Estimated by a model fitted to DFT

Within estimated r2SCAN+rVV10, an YAg(111)/BiI₃(0001) junction (remark: this method failed a lab check: work of separation) is found to have a work per unit area to separate the interface into two free surfaces of 1.26 J/m². P213 PtAl(111) on P-3m1 Nd2O2Se(0001) was studied in estimated r2SCAN+rVV10 (remark: this method failed a lab check: work of separation), where its work per unit area to separate the interface into two free surfaces equals 1.77 J/m². Within estimated r2SCAN+rVV10, SnO₂(110) (rutile structure) covered by CoAl(110) (remark: this method failed a lab check: a work of adhesion's change between two substrates) is found to have a reversible work per unit area to separate the interface into two free surfaces of 2.15 J/m². a V(100)/Ag₃Sn(100) junction was studied in estimated r2SCAN+rVV10, where its work per unit area to separate the interface into two free surfaces equals 2.92 J/m².